| Compound | Symmetry | System | Functional | Workfunction [eV] |
|---|---|---|---|---|
| Lu3 Se1 Si2 | P-3m1 | (10-10)-oriented surface | ML-r²SCAN | 3.47 |
| Cr1 Rh6 Zn1 | Amm2 | (001)-oriented surface | ML-r²SCAN | 4.67 |
| Cu8 Pd1 Rh1 Ru8 | P2_1 | (001)-oriented surface | ML-r²SCAN | 4.66 |
| N5 Si1 W3 | P312 | (0001)-oriented surface | ML-r²SCAN | 5.67 |
| Ga3 Mg2 Pt4 | Cmce | (010)-oriented surface | ML-r²SCAN | 4.39 |
| Bi2 Eu1 | Cmcm | (150)-oriented surface | ML-r2SCAN+rVV10 | 3.77 |
| AgC | Pmmn | (013) surface | ML-r2SCAN+D4 | 4.35 |
| RuRh9Pt2 | P4/mmm | (001) surface | ML-r²SCAN | 5.09 |